Estimated by a model fitted to DFT

the La(001)/NbSi₂(0001) interface was studied in ML-predicted r2SCAN+rVV10 (remark: this method has passed no lab check, and failed one on pairs that react), where its work of separation W_sep equals 2.65 J/m². P-4m2 Ga2AsP(100) [zincblende (110)] on Pnma NdGaO3(001) was studied in ML-predicted r2SCAN+rVV10, where its work of separation W_sep equals 1.51 J/m². Within ML-predicted r2SCAN+rVV10, rhombohedral CuRhO₂(011̄2) covered by L12 VIr₃(100) (remark: this method failed a lab check: work of separation) is found to have a work of separation W_sep of 3.77 J/m². Within ML-predicted r2SCAN+rVV10, fcc Ac(100) covered by cubic LaCd(110) is found to have a work of separation W_sep of 1.46 J/m². P6/mmm NbAu2(10-10) on Pnma GeSe(100) was studied in ML-predicted r2SCAN+rVV10 (remark: this method failed a lab check: work of separation), where its work of separation W_sep equals 2.61 J/m². ferroelectric orthorhombic ZrO₂(110) covered by α-AlAsO₄(101̄2) was studied in ML-predicted r2SCAN+rVV10, where its work of separation W_sep equals 1.72 J/m². Within ML-predicted r2SCAN+rVV10, monoclinic Ir₄Si₅(001) covered by fcc Pd(100) is found to have a work of separation W_sep of 4.39 J/m². tetragonal TlInTe₂(110) covered by tetragonal Ba₂Nb₅O₉(001) was studied in ML-predicted r2SCAN+rVV10 (remark: this method failed a lab check: work of separation), where its work of separation W_sep equals 0.96 J/m². Within ML-predicted r2SCAN+rVV10, the Fe(110)/VC(110) interface (remark: this method has passed no lab check, and failed one on pairs that react) is found to have a work of separation W_sep of 5.06 J/m². Within ML-predicted r2SCAN+rVV10, the Mg(0001)/WSi₂(001) interface (remark: this method has passed no lab check, and failed one on pairs that react) is found to have a work of separation W_sep of 2.12 J/m². tetragonal InGaAs₂(112) [zincblende (110)] covered by body-centered tetragonal In(110) was studied in ML-predicted r2SCAN+rVV10 (remark: this method failed a lab check: work of separation), where its work of separation W_sep equals 0.83 J/m². R32 Ni3S2(10-11) on Cmcm VB(010) was studied in ML-predicted r2SCAN+rVV10, where its work of separation W_sep equals 3.47 J/m². P42/mnm MoO2(100) on Pm-3n V3Ge(100) was studied in ML-predicted r2SCAN+rVV10, where its work of separation W_sep equals 3.37 J/m². Within ML-predicted r2SCAN+rVV10, tetragonal PbTiO₃(100) covered by kagome CoSn(101̄0) (remark: this method failed a lab check: work of separation) is found to have a work of separation W_sep of 1.35 J/m². Within ML-predicted r2SCAN+rVV10, trigonal MgI₂(0001) covered by cubic Tl₂PtCl₆(111) is found to have a work of separation W_sep of 0.22 J/m². Within ML-predicted r2SCAN+rVV10, the AgMg(110)/MoSi₂(101) interface (remark: this method has passed no lab check, and failed one on pairs that react) is found to have a work of separation W_sep of 2.24 J/m². rhombohedral CaCN₂(112̄0) covered by orthorhombic NiSi(011) was studied in ML-predicted r2SCAN+rVV10 (remark: this method failed a lab check: work of separation), where its work of separation W_sep equals 1.1 J/m². orthorhombic Zn₂SnO₄(011) [spinel (111)] covered by hexagonal Nb₂AlC(0001) was studied in ML-predicted r2SCAN+rVV10 (remark: this method failed a lab check: work of separation), where its work of separation W_sep equals 4.39 J/m². P-3m1 Ag2F(10-10) on Im-3m W(111) was studied in ML-predicted r2SCAN+rVV10, where its work of separation W_sep equals 2.96 J/m². Within ML-predicted r2SCAN+rVV10, Im-3m Mo(110) on Fm-3m HoS(100) is found to have a work of separation W_sep of 2.31 J/m². Zn(0001) on NaTaO3(120) (orthorhombic perovskite structure) was studied in ML-predicted r2SCAN+rVV10 (remark: this method failed a lab check: a work of adhesion's change between two substrates), where its work of separation W_sep equals 0.4 J/m². Within ML-predicted r2SCAN+rVV10, tetragonal Sr₄As₂O(001) covered by tetragonal W₂B(001) (remark: this method failed a lab check: work of separation) is found to have a work of separation W_sep of 1.47 J/m². Within ML-predicted r2SCAN+rVV10, L12 NbIr₃(110) covered by tetragonal Sn(110) is found to have a work of separation W_sep of 3.71 J/m². Within ML-predicted r2SCAN+rVV10, trigonal La₂O₂Se(011̄1) covered by cubic KZnF₃(100) is found to have a work of separation W_sep of 1.16 J/m². the Be(0001)/HfSi₂(101) interface was studied in ML-predicted r2SCAN+rVV10 (remark: this method has passed no lab check, and failed one on pairs that react), where its work of separation W_sep equals 2.19 J/m². Within ML-predicted r2SCAN+rVV10, tetragonal Cu₂CdSnS₄(001) covered by cubic CoAl₂O₄(100) is found to have a work of separation W_sep of 1.02 J/m². Within ML-predicted r2SCAN+rVV10, Cmcm CrB(111) on Fm-3m Ni(111) is found to have a work of separation W_sep of 4.49 J/m². Within ML-predicted r2SCAN+rVV10, cubic K₂Se(111) covered by C40 TaGe₂(101̄1) (remark: this method failed a lab check: work of separation) is found to have a work of separation W_sep of 0.5 J/m². the Ir(001)/Mo₂C(101) interface was studied in ML-predicted r2SCAN+rVV10 (remark: this method has passed no lab check, and failed one on pairs that react), where its work of separation W_sep equals 5.05 J/m². orthorhombic Pt₃Ge₂(100) covered by orthorhombic Nb₅B₆(010) was studied in ML-predicted r2SCAN+rVV10, where its work of separation W_sep equals 4.39 J/m². Within ML-predicted r2SCAN+rVV10, tetragonal HfO₂(100) covered by trigonal Ge₂Sb₂Te₅(0001) is found to have a work of separation W_sep of 0.46 J/m². hexagonal Mo₂GaC(0001) covered by orthorhombic PdSi(011) was studied in ML-predicted r2SCAN+rVV10, where its work of separation W_sep equals 3.89 J/m².